Rough figures, taken from calculations and perturbed at random.

Applied to a vertical BiOCl/PtSeTe heterostructure of monolayers, approximate r²SCAN+rVV10 with HSE06 band edges gives the electron barrier from the lower sheet into the upper as about -0.4 eV.
Q: What is the approximate r²SCAN (Ansatz, on a learned potential's structure, mesh ang: 32) segregation energy per defect for the Ir Σ5(210) grain boundary with S at interstitial site 1? A: -1.68 eV.
The table lists the approximate r²SCAN unrelaxed work of separation for crystalline Ru3Sc on amorphous Al2O3 with 7 O/nm² between them (remark: a learned potential made the glass) as about 3.0 J/m².
Note on Pb_Ge at the GaAs/Ge(001) heterointerface (1.55×10¹⁴ atoms/cm²): segregation energy (from the interior of Ge) with approximate r²SCAN is about -0.27 eV.
The approximate HSE06 prediction for the binding energy (positive if they attract) (Fermi level at mid-gap) of the C_N–Hf_Al complex in wurtzite aluminium nitride (P6₃mc, #186) is about 0.70 eV.
Going by approximate r²SCAN, the metastable transition level above valence band (0/-1) for Sn on Al's site in wurtzite AlN (P63mc) should be about 3.62 eV.
Approximate r²SCAN activation energy of diffusion for the Re–vacancy pair moving on the Cu sublattice in cubic copper (Fm-3m, #225, fcc) (remark: The lowest form has the vacancy as far from the guest as the definition allows, so they may repel, and be kept together only by the definition): about 1.88 eV.
Turning to the Hf_Si–S_O complex in α-quartz silicon(IV) oxide (P3₂21, #154) (remark: the host may rearrange around Hf_Si–S_O(+2); S_O(+2) may not be converged; the host may rearrange around S_O(+2)), the approximate PBE0 binding energy (positive if they attract) (Hf_Si(0) + S_O(+2) → Hf_Si–S_O(+2)) amounts to 1.4 eV.
The entry for As solute in Ru at 550 K records the approximate r²SCAN free energy of segregation to grain boundaries as -0.98 eV.
The approximate r²SCAN prediction for the segregation energy (from the interior of GaN) of As in place of N at the interface of Al0.25Ga0.75N on GaN(0001) (2.85×10¹⁴ per cm²) is -0.06 eV.
If you need the binding energy (positive if they attract) (between neutral defects) for the N_S–N_S complex in tungstenite (tungsten(IV) sulfide) (P6₃/mmc, #194), approximate HSE06 gives 0.10 eV.
For the free energy of segregation to grain boundaries for Ge solute in Rh at 850 K, the approximate r²SCAN value is about -0.62 eV.
